Neural-network predictions for possibly hypothetical materials (not calculations).

ML-r²SCAN+rVV10 with HSE06 band edges gives R-3m Sb2Te3(0001) on Fm-3m LiF(100) a barrier height for holes going from Sb2Te3 to LiF of 4.77 eV.
ML-r²SCAN+rVV10 with HSE06 band edges gives InN(11-20) on top of SnF4(001) a barrier height for holes going from InN to SnF4 of 4.67 eV.
ML-r²SCAN+rVV10 with HSE06 band edges predicts that P63/mmc BaAgSb(0001) on R-3m RbHoSe2(0001) (remark: 4f levels left out) has a barrier height for holes going from BaAgSb to RbHoSe2 of 2.25 eV.
ML-r²SCAN+rVV10 with HSE06 band edges gives rhombohedral MoS2(0001) on top of MgSe2(110), fit 2 a barrier height for holes going from MoS2 to MgSe2 of 0.14 eV.
ML-r²SCAN+rVV10 with HSE06 band edges predicts that InP(110) on top of RbAgO(100) has a barrier height for holes going from InP to RbAgO of 0.61 eV.
ML-r²SCAN+rVV10 with HSE06 band edges predicts that Pnma ThS2(001) on R-3m SrCN2(01-12), fit 2 has a barrier height for holes going from ThS2 to SrCN2 of 0.96 eV.
ML-r²SCAN+rVV10 with HSE06 band edges gives KCuO2(010) on top of CdTe(110) a barrier height for holes going from KCuO2 to CdTe of 0.19 eV.
ML-r²SCAN+rVV10 with HSE06 band edges gives BAs(110) on top of SrMg2Bi2(0001) a barrier height for holes going from BAs to SrMg2Bi2 of -0.88 eV.
ML-r²SCAN+rVV10 with HSE06 band edges gives Tb2O2Te(103) on top of BaSnO3(100) (remark: 4f levels left out) a barrier height for holes going from Tb2O2Te to BaSnO3 of 2.80 eV.
ML-r²SCAN+rVV10 with HSE06 band edges gives KH(110) on top of Sr2NBr(10-14) a barrier height for holes going from KH to Sr2NBr of -1.65 eV.
ML-r²SCAN+rVV10 with HSE06 band edges predicts that trigonal GeO2(10-10) on top of KCl(100), fit 2 has a barrier height for holes going from GeO2 to KCl of -0.74 eV.
ML-r²SCAN+rVV10 with HSE06 band edges predicts that MgAl2C2(0001) on top of LaRhO3(110) has a barrier height for holes going from MgAl2C2 to LaRhO3 of 0.97 eV.
ML-r²SCAN+rVV10 with HSE06 band edges gives MgB9N(0001) on top of RbBr(100), fit 2 a barrier height for holes going from MgB9N to RbBr of 2.40 eV.
ML-r²SCAN+rVV10 with HSE06 band edges predicts that MgGeP2(110) on top of HgCdTe2(112) [zincblende (110)], fit 3 has a barrier height for holes going from MgGeP2 to HgCdTe2 of -0.37 eV.
ML-r²SCAN+rVV10 with HSE06 band edges gives cubic CdS(100) on top of BaZrN2(001) a barrier height for holes going from CdS to BaZrN2 of -1.31 eV.
ML-r²SCAN+rVV10 with HSE06 band edges predicts that Cu2ZnSiS4(010) on top of BaSnO3(100), fit 3 has a barrier height for holes going from Cu2ZnSiS4 to BaSnO3 of 1.27 eV.
ML-r²SCAN+rVV10 with HSE06 band edges predicts that LaCuO2(01-12) on top of CuBSe2(101) has a barrier height for holes going from LaCuO2 to CuBSe2 of -1.33 eV.
ML-r²SCAN+rVV10 with HSE06 band edges predicts that TbN(100) on top of K2MgH4(001) (remark: 4f levels left out) has a barrier height for holes going from TbN to K2MgH4 of 1.93 eV.
ML-r²SCAN+rVV10 with HSE06 band edges predicts that P2/c MgWO4(11-1) on F-43m InP(110) has a barrier height for holes going from MgWO4 to InP of -3.10 eV.
ML-r²SCAN+rVV10 with HSE06 band edges gives SiC(110) (F-43m) on top of La2Hf2O7(110), fit 2 a barrier height for holes going from SiC to La2Hf2O7 of 1.57 eV.
ML-r²SCAN+rVV10 with HSE06 band edges predicts that Ba2ZnSb2(010) on top of CaMg2N2(0001) has a barrier height for holes going from Ba2ZnSb2 to CaMg2N2 of 0.81 eV.
ML-r²SCAN+rVV10 with HSE06 band edges predicts that InGaP2(112) [zincblende (110)] on top of CaF2(110) has a barrier height for holes going from InGaP2 to CaF2 of 5.45 eV.
ML-r²SCAN+rVV10 with HSE06 band edges gives Fm-3m PbS(110) on I41/a HfGeO4(001), fit 2 a barrier height for holes going from PbS to HfGeO4 of 3.86 eV.
ML-r²SCAN+rVV10 with HSE06 band edges gives CaCd2P2(10-11) on top of Sb2S3(100), fit 2 a barrier height for holes going from CaCd2P2 to Sb2S3 of 1.23 eV.
ML-r²SCAN+rVV10 with HSE06 band edges predicts that CaMg2As2(10-11) on top of Ge(100), fit 4 has a barrier height for holes going from CaMg2As2 to Ge of -0.79 eV.
ML-r²SCAN+rVV10 with HSE06 band edges predicts that AgBr(100) on top of Ca3AsN(100) has a barrier height for holes going from AgBr to Ca3AsN of -1.55 eV.
ML-r²SCAN+rVV10 with HSE06 band edges predicts that Cu3TaSe4(110) on top of InP(100), fit 2 has a barrier height for holes going from Cu3TaSe4 to InP of -0.30 eV.
ML-r²SCAN+rVV10 with HSE06 band edges gives Bi2TeO5(100) on top of SnO2(100), fit 2 a barrier height for holes going from Bi2TeO5 to SnO2 of 1.62 eV.
ML-r²SCAN+rVV10 with HSE06 band edges gives ZnGa2Te4(100) on top of CaGeN2(110), fit 2 a barrier height for holes going from ZnGa2Te4 to CaGeN2 of 0.21 eV.
ML-r²SCAN+rVV10 with HSE06 band edges gives Y3TaO7(100) on top of Zn2SnO4(011) [spinel (111)], fit 2 a barrier height for holes going from Y3TaO7 to Zn2SnO4 of -0.02 eV.
ML-r²SCAN+rVV10 with HSE06 band edges predicts that SiGe(110) on top of CaPtF6(11-20) has a barrier height for holes going from SiGe to CaPtF6 of 3.49 eV.
ML-r²SCAN+rVV10 with HSE06 band edges predicts that CaF2(111) on top of PbI2(0001) [4H polytype] has a barrier height for holes going from CaF2 to PbI2 of -3.05 eV.